1. cubic AuMg23Y6 (Fm-3m): ML-r²SCAN formation enthalpy -0.14 eV/atom
2. orthorhombic RhCo3HfPu3C8 (Amm2): ML-r²SCAN formation enthalpy -0.29 eV/atom
3. Sc3Nb2Sn2Ge (Ima2): ML-r²SCAN formation enthalpy -0.59 eV/atom
4. hexagonal Fe9Hf2Ca3O12 (P63mc): ML-r²SCAN formation enthalpy -2.07 eV/atom